| formula | symmetry | theory | result |
|---|---|---|---|
| SbBSeS3 | P-1 | ML-r2SCAN | electronic permittivity by r2SCAN 6.67 |
| GaHfPaO6 | P3m1 | ML-HSE06 | electronic permittivity 4.37 |
| Na4Mo2SO7 | Cmcm | ML-HSE06 | electronic permittivity 2.83 |
| cesium hexachlorotungstate(V) (CsWCl6) | C2/c, no. 15 | ML-r2SCAN+U+rVV10 and HSE06 | electronic permittivity 3.67 |
| Ge3SeO2 | P21/m, no. 11 | ML-r2SCAN and r2SCAN+rVV10 | electronic permittivity 8.3 |
| Cs3ZnF5 | I4/mcm, no. 140 | ML-r2SCAN and r2SCAN+rVV10 | electronic permittivity 2.26 |
| BaMg3Nb2Ga2N8 | P31c, no. 159 | ML-HSE06 | electronic permittivity 5.23 |
| chromatite (calcium chromate) | - | ML-PBEsol+U | electronic permittivity 3.63 |
| ZnAt2 | P42/nmc, no. 137 | ML-r2SCAN and r2SCAN+rVV10 | electronic permittivity 5.59 |
| BaSb(SeO3)2Cl | Cmc21, no. 36 | ML-r2SCAN | electronic permittivity 3.64 |
| Mg3Fe2CoWO10 | P4bm | ML-r2SCAN+U and HSE06 | electronic permittivity 4.32 |
| CsAgH3 | I4/mmm, no. 139 | ML-r2SCAN | electronic permittivity by r2SCAN 4.90 |
| La2AlWN5 | C2/m, no. 12 | ML-r2SCAN | electronic permittivity 6.67 |
| Ba2Hf3S8 | C2/m, no. 12 | ML-r2SCAN and r2SCAN+rVV10 | electronic permittivity 5.61 |
| AgZn2GaSe4 | I-42m, no. 121 | ML-r2SCAN | electronic permittivity 7.05 |
| Rb2Au2Sn | Fdd2, no. 43 | ML-r2SCAN | electronic permittivity by r2SCAN 10.8 |
| CuAg3Bi2O5 | Cmm2, no. 35 | ML-r2SCAN | electronic permittivity 6.86 |
| C10H13NO | P21, no. 4 | ML-HSE06 | electronic permittivity 2.66 |
| Fe2AlV3O12 | C2/m, no. 12 | ML-r2SCAN+U and HSE06 | electronic permittivity 5.09 |
| Ca6Y2Ga4O15 | Pc | ML-r2SCAN | electronic permittivity by r2SCAN 3.49 |
| SrRuO5 | P6422 | ML-HSE06 | electronic permittivity 3.70 |
| Ag4ZrTi2O8 | C2/m, no. 12 | ML-r2SCANh | electronic permittivity 5.44 |
| Bi2Cl3 | C2/m, no. 12 | ML-HSE06 | electronic permittivity 5.97 |
| Sr5Cr3O12F | P21 | ML-HSE06 | electronic permittivity 3.22 |